# ML estimates for known or invented materials

Calculations on half-Heusler CoMnTe with ML-r²SCAN yield an interband ε2 (5 eV) of 7.9.
With ML-r²SCAN, we obtain for Sr₂Pd₃Zn₄Ga (P4̄m2, tetragonal) an interband ε2 (5 eV) of 3.9.